Approximate values: calculated results with some random noise added.

The approximate hybrid DFT (HSE06) result for the transition level below conduction band (0/-1) of substitutional Mg next to substitutional P in cubic diamond (C) is about 2.51 eV.
Within the approximate hybrid DFT (HSE06) approximation, the transition level above valence band (+1/0) for Cl on the C site next to N on the C site in 4H-SiC takes the value about 2.28 eV.
We report the approximate hybrid DFT (HSE06) transition level above valence band (-1/-2) for B on the Si site next to C on the N site in beta-Si₃N₄ as 3.7 eV.
For Zn in place of Ge or Si at the interface of Ge on Si0.25Ge0.75(001) (0.79×10¹⁴ per cm²) (remark: the alloy is an ordered stand-in), the segregation energy (from the interior of Si0.25Ge0.75) at the approximate DFT (r2SCAN) level of theory is about -0.16 eV.
Going by approximate DFT (r2SCAN), the partition energy (inside Ge less inside Si) for N in place of Ge or Si at the interface of Ge on Si(110) (1.59×10¹⁴ per cm²) (remark: another sort of site lies lower) should be 0.26 eV.
